Q: What does ML-r2SCAN+rVV10 with HSE06 band edges give for a substitutional sulfur impurity at the selenium site (S_Se) in cesium tin selenide CsSnSe3 [P-1] (in the growth that favours it most) (remark: further charges may be stable)?
A: The formation energy E_f of the defect with charge 0 for a Fermi level at the top of the valence band is 0.08 eV.

Q: What does ML-r2SCAN+rVV10 with HSE06 band edges give for hydrogen in an interstitial position (H_i) in magnesium zinc selenide MgZnSe2 [Pmn21] (in the growth that favours it most) (remark: further charges may be stable)?
A: The formation energy E_f of the defect with charge 0 for a Fermi level at the top of the valence band is 2.62 eV.

Q: What does ML-r2SCAN+rVV10 with HSE06 band edges give for a substitutional iron impurity at the zinc site (Fe_Zn) in strontium zinc antimonide SrZnSb [C2/m] (in the growth that favours it most) (remark: further charges may be stable)?
A: The formation energy E_f of the defect with charge 0 for a Fermi level at the top of the valence band is 0.77 eV.

Q: What does ML-r2SCAN with HSE06 band edges give for lutetium on the gallium site (Lu_Ga) in Ga3LuRaB2O10 [P21/c] (in the growth that favours it most) (remark: further charges may be stable)?
A: The formation energy E_f of the defect with charge 0 for a Fermi level at the top of the valence band is 1.19 eV.

Q: What does ML-r2SCAN with HSE06 band edges give for a substitutional fluorine impurity at the sulfur site (F_S) in CuLaTeS [P21/c] (in the growth that favours it most) (remark: further charges may be stable)?
A: The formation energy E_f of the defect with charge 0 for a Fermi level at the top of the valence band is 2.04 eV.

Task: estimate the ML-r2SCAN+rVV10 with HSE06 band edges result for a substitutional tellurium impurity at the antimony site (Te_Sb) in indium antimonide InSb [F-43m] (in the growth that favours it most) (remark: further charges may be stable).
Answer: formation energy E_f of the defect with charge 0 for a Fermi level at the top of the valence band 0.23 eV

Task: estimate the ML-r2SCAN+rVV10 with HSE06 band edges result for Li on Ca's site in CaZn2Sb2 [P-3m1] (in the growth that favours it most) (remark: further charges may be stable).
Answer: formation energy E_f of the defect with charge 0 for a Fermi level at the top of the valence band 0.12 eV

Q: What does ML-r2SCAN+rVV10 with HSE06 band edges give for Zn on Sm's site in AgSmZnSnTe4 [I-4] (in the growth that favours it most) (remark: further charges may be stable)?
A: The formation energy E_f of the defect with charge 0 for a Fermi level at the top of the valence band is 0.98 eV.

Q: What does ML-r2SCAN with HSE06 band edges give for Ge on Sb's site in Nb2Ir2GaSb [I-42d] (in the growth that favours it most) (remark: further charges may be stable)?
A: The formation energy E_f of the defect with charge 0 for a Fermi level at the top of the valence band is 0.72 eV.

Task: estimate the ML-r2SCAN with HSE06 band edges result for a substitutional arsenic impurity at the silicon site (As_Si) in Sr2Si3O8 [P21] (in the growth that favours it most) (remark: further charges may be stable).
Answer: formation energy E_f of the defect with charge 0 for a Fermi level at the top of the valence band 2.09 eV

Task: estimate the ML-r2SCAN+rVV10 with HSE06 band edges result for a substitutional tellurium impurity at the antimony site (Te_Sb) in indium gallium aluminum antimonide InGaAlSb3 [Imm2] (in the growth that favours it most) (remark: further charges may be stable).
Answer: formation energy E_f of the defect with charge 0 for a Fermi level at the top of the valence band 1.00 eV

Task: estimate the ML-r2SCAN with HSE06 band edges result for hydrogen in an interstitial position (H_i) in NbAl3Ca3Si2O14 [P321] (in the growth that favours it most) (remark: further charges may be stable).
Answer: formation energy E_f of the defect with charge 0 for a Fermi level at the top of the valence band 2.04 eV

Task: estimate the ML-r2SCAN with HSE06 band edges result for a substitutional nitrogen impurity at the oxygen site (N_O) in gurimite (V2Ba3O8) (in the growth that favours it most) (remark: further charges may be stable).
Answer: formation energy E_f of the defect with charge 0 for a Fermi level at the top of the valence band 2.23 eV

Q: What does ML-r2SCAN with HSE06 band edges give for Er on Ba's site in BaZrO3 [R-3c] (in the growth that favours it most) (remark: further charges may be stable)?
A: The formation energy E_f of the defect with charge 0 for a Fermi level at the top of the valence band is 2.17 eV.

Task: estimate the ML-r2SCAN with HSE06 band edges result for a substitutional selenium impurity at the arsenic site (Se_As) in strontium zinc arsenide Sr2Zn2As3 [C2/m] (in the growth that favours it most) (remark: further charges may be stable).
Answer: formation energy E_f of the defect with charge 0 for a Fermi level at the top of the valence band 1.64 eV

Task: estimate the ML-r2SCAN with HSE06 band edges result for bismuth on the silver site (Bi_Ag) in Bi5Ag2AlSe2S8 [I-4] (in the growth that favours it most) (remark: further charges may be stable).
Answer: formation energy E_f of the defect with charge 0 for a Fermi level at the top of the valence band 1.59 eV